# Values estimated by a neural network for materials that may not exist (not first-principles results)

amorphous Ga14Ge27Se26S33 by an ML model of a learned potential -> density 3.88 g/cm³
ScCu2Ga on GaN(0001) by ML-r2SCAN meta-GGA -> interface energy 0.19 J/m²
Al2Ca5Ga2S3Se8 (P-3m1) by ML-r2SCAN+rVV10 -> electron effective mass 0.255 m_e
W (110) coating on Ta2O5 (100) (B-type pentoxide type) by ML-r2SCAN+rVV10 with HSE06 band edges -> electron barrier 1.14 eV
HfBeBi (P4/nmm), (201) surface by ML-r2SCAN+rVV10 -> surface energy 0.70 J/m2
amorphous Ta13Sb6Se81 by ML-r2SCAN+rVV10 (remark: a learned potential made the glass) -> Young's modulus 18.4 GPa
Pd (100)/SnSe2 monolayer by ML-r2SCAN+rVV10 with HSE06 band edges (remark: this method failed a lab check) -> electron barrier 0.15 eV
Na2S4SnZn (I-42m) by ML-r2SCAN+rVV10, quasi-harmonic to first order -> mean linear thermal expansion at 300 K by r2SCAN 21.1 10⁻⁶/K
LuB2 on SiGe(001) by ML-r2SCAN with HSE06 band edges (remark: this method failed a lab check) -> electron barrier 0.48 eV
AlInMo3Nb3(010) surface (Pmm2) by ML-r2SCAN+rVV10 -> work function 4.37 eV
Cu3Mn3O8 (Cm) by ML-r2SCAN meta-GGA -> estimated band gap 0.00 eV
Y5Sn4 (Pbca) by ML-DFT-LDA -> shear modulus 35.2 GPa
Ag6AlBa2Mg (R-3m) by ML-r2SCAN meta-GGA -> plasma frequency 3.42 eV
amorphous Si81Al19 oxynitride with 19% N by ML-r2SCAN+rVV10 (remark: a learned potential made the glass) -> Young's modulus 105 GPa
zinc-blende ZnTe (110)/orthorhombic Bi2S3 (100) by ML-r2SCAN+rVV10 with HSE06 band edges -> valence offset (film less substrate) 1.21 eV
amorphous GeO1.172N0.552 by ML-HSE06 hybrid DFT (remark: a learned potential made the glass) -> estimated gap with tail states 3.36 eV